ML-r2SCAN+rVV10 gives a (121) slab of bismuth sulfide (Bi2S3) (#62) an ionisation energy of 5.76 eV.

ML-r2SCAN predicts that a (031) slab of mercuric chloride (HgCl2) (#61) has an ionisation energy of 7.68 eV.

ML-r2SCAN gives the (11-3) surface of Sr2Ge2Se5 (P21/c) an ionisation energy of 5.09 eV.

ML-r2SCAN gives the (011) surface of Zn4Te3O (Pmn21) an ionisation energy of 5.53 eV.

ML-r2SCAN+rVV10 gives the (101) surface of RbKMg2Bi2 (P4mm) an ionisation energy of 3.03 eV.

ML-r2SCAN+U+rVV10 predicts that a (103) slab of La2CuO2(O2) (#2) has an ionisation energy of 4.95 eV.

ML-r2SCAN+D4 predicts that a (100) slab of VSeCl (#12) has an ionisation energy of 5.72 eV.

ML-r2SCAN gives a (100) slab of NaGeOsO5 (#15) an ionisation energy of 5.59 eV.

ML-r2SCAN predicts that a (110) slab of germanium telluride (GeTe) (#36) has an ionisation energy of 4.76 eV.

ML-r2SCAN predicts that the (2-1-12) surface of LaAlTeO6 (P312) has an ionisation energy of 6.60 eV.

ML-r2SCAN gives a (100) slab of BaPdSe (#198) an ionisation energy of 3.28 eV.

ML-r2SCAN+rVV10 predicts that a (103) slab of AgMgBeAlSe4 (#82) has an ionisation energy of 5.85 eV.

ML-r2SCAN gives a (100) slab of C11H13N5 (#2) an ionisation energy of 5.33 eV.

ML-r2SCAN predicts that a (01-12) slab of InHf3F15 (#167) has an ionisation energy of 10.12 eV.

ML-r2SCAN+rVV10 gives a (01-12) slab of calcium magnesium oxide (CaMgO2) (#166) an ionisation energy of 4.49 eV.

ML-r2SCAN+rVV10 predicts that the (10-110) surface of RbKSn2O3 (R-3m) has an ionisation energy of 3.15 eV.

ML-r2SCAN predicts that a (11-22) slab of La3Ca3N5 (#194) has an ionisation energy of 2.30 eV.

ML-r2SCAN predicts that the (100) surface of Bi4O4Se3 (Amm2) has an ionisation energy of 4.69 eV.

ML-r2SCAN gives the (001) surface of RbBe4P3 (P4/mmm) an ionisation energy of 1.21 eV.

ML-r2SCAN predicts that the (0001) surface of InZrSbO6 (P-31c) has an ionisation energy of 7.92 eV.

ML-r2SCAN+rVV10 predicts that the (210) surface of Al2HfSe5 (Pnma) has an ionisation energy of 6.06 eV.

ML-r2SCAN+rVV10 predicts that the (30-1) surface of CsNaZrTe3 (P21/m) has an ionisation energy of 3.75 eV.

ML-r2SCAN gives a (0001) slab of KTaS2 (#194) an ionisation energy of 2.10 eV.

ML-r2SCAN+U gives a (100) slab of ZnMn2(PO4)2·H2O (#14) an ionisation energy of 6.16 eV.